In place of calculations or measurements, all entries below give a machine-learned model's estimate of what the named method would yield. Some random noise has been added.

With the ML-predicted HSE06 functional, the total neutral-cluster binding energy for a vacancy with one Se and one Mg on neighbouring lattice sites in silicon works out to 5.1 eV.
The ML-predicted HSE06 result for the neutral-state binding energy of the nearest-neighbour pair of the Au_i defect and substitutional Zr in silicon is 2.50 eV.
The ML-predicted HSE06 prediction for the capture energy (drop in energy on adding one neutral interstitial to the neutral cluster) of N at an interstitial site held at a vacancy with two Ge on neighbouring lattice sites in silicon is about 3.85 eV.
This section concerns the H interstitial directly beside the Fe_Si substitutional defect in SiGe, whose pair binding energy (neutral charge states, negative if unbound) in ML-predicted HSE06 is 2.4 eV.
The ML-predicted HSE06 defect-pair binding energy (all species neutral, positive for attraction) for the 1NN complex of the C-on-Ge substitution with a single Sr atom replacing Ge in germanium is 1.12 eV.
Our ML-predicted HSE06 estimate of the total association energy (energy released when the vacancy and all dopants come together, all species neutral) for a vacant site bordered by one As and three N in substitutional positions in silicon is 9.5 eV.
In ML-predicted HSE06, the pairwise binding energy associated with substitutional Pd immediately neighbouring Mg at a site normally held by Ge in Ge (remark: all defects neutral) is 0.96 eV.
For a system consisting of the Fe_i defect held at the vacancy-dopant cluster Si3V in Ge (Fd-3m), the ML-predicted HSE06 trap binding energy (last interstitial only, all species neutral, positive if trapped) is about 4.2 eV.
Estimated pairwise binding energy for the 1NN complex of Zn substituting for Si with interstitial Ni in Si (Fd-3m) (remark: all defects neutral) (ML-predicted HSE06): 1.8 eV.
In this work, the defect-pair binding energy for one Sr atom in place of a host Si atom with As occupying one Si site as its nearest neighbour in SiGe, ordered as zinc blende (the real alloy is random) (remark: all defects neutral) at the ML-predicted HSE06 level is 1.38 eV.
We report the ML-predicted HSE06 pair stabilization energy (energy saved by combining two neutral defects into a neutral complex) for substitutional Mg on the Si site as a nearest neighbour of Au at an interstitial site in SiGe, ordered as zinc blende (the real alloy is random) as 1.2 eV.
As for SiGe (F-43m) containing the Hf interstitial and substitutional Ru on the Ge site as nearest neighbours, the defect-pair binding energy (all species neutral, positive for attraction) with ML-predicted HSE06 comes out at 1.8 eV.
